Rough figures, taken from calculations and perturbed at random

Formula, Symmetry, System, Functional, Remark, Result
GaP, -, vacancy-N pair (VGa–NP), approximate HSE06 hybrid DFT, N_P–v_Ga can rearrange into a lower defect, transition level above valence band (-1/-2) 0.74 eV
tetragonal SrTiO3, -, Sc-Al pair (ScTi–AlTi), approximate HSE06 hybrid DFT, "sensitive to the host's soft mode; the perfect host can distort, which the reference lacks; the host may rearrange around Al_Ti–Sc_Ti(0)", transition level above valence band (0/-2) 0.83 eV
4H-SiC, #186, F-Cl pair (F_i–Cl_C), approximate HSE06 hybrid DFT, -, transition level above valence band (+1/0) 2.52 eV
monoclinic HfO2, -, C-Ba pair (CO–BaHf), approximate HSE06 hybrid DFT, the host may rearrange around Ba_Hf–C_O(+4); Ba_Hf–C_O(+4) may not be converged, transition level above valence band (+4/+2) 2.06 eV
beta-Ga2O3, -, Zn-N pair (ZnGa–NO), approximate HSE06 hybrid DFT, -, transition level above valence band (-1/-2) 2.83 eV
monoclinic ZrO2, P21/c, Nb on Zr's site next to Si on Zr's site, approximate HSE06 hybrid DFT, -, transition level above valence band (0/-1) 4 eV
InGaZnO4, #10, "vacancy-W pair (VZn–WIn), ordered alloy structure", approximate HSE06 hybrid DFT, -, transition level above valence band (+1/0) 2.84 eV
bixbyite In2O3, -, F-C pair (FO–CO), approximate HSE06 hybrid DFT, -, transition level above valence band (+3/+1) 2.24 eV
hexagonal BN, -, vacancy-C pair (VB–CN), approximate HSE06 hybrid DFT, C_N–v_B(+1) can rearrange into a lower defect; C_N–v_B can rearrange into a lower defect, transition level above valence band (+1/-1) 3.2 eV
wurtzite AlN, P63mc, C on N's site next to Y on Al's site, approximate HSE06 hybrid DFT, C_N–Y_Al(+4) may not be converged, transition level above valence band (+4/+3) 0.05 eV
Ge, -, C-C pair (CGe–CGe), approximate HSE06 hybrid DFT, -, transition level above valence band (-1/-2) 0.55 eV
GaAs, -, vacancy-Ga pair (VAs–GaAs), approximate HSE06 hybrid DFT, Ga_As–v_As can rearrange into a lower defect, transition level above valence band (0/-1) 0.49 eV
GaN, -, Ca-C pair (CaGa–CGa), approximate HSE06 hybrid DFT, -, transition level above valence band (+1/0) 1.01 eV
rutile TiO2, P42/mnm, Al on Ti's site next to Nb on Ti's site, approximate HSE06 hybrid DFT, sensitive to the host's soft mode, transition level above valence band (+1/0) 0.04 eV
ordered Hf0.5Zr0.5O2, #7, "vacancy-Al pair (VO–AlHf), ordered alloy structure", approximate HSE06 hybrid DFT, -, transition level above valence band (+2/+1) -0.13 eV
HfSiO4, #141, Si-on-Hf antisite (SiHf), approximate HSE06 hybrid DFT, -, transition level above valence band (+1/0) 0.01 eV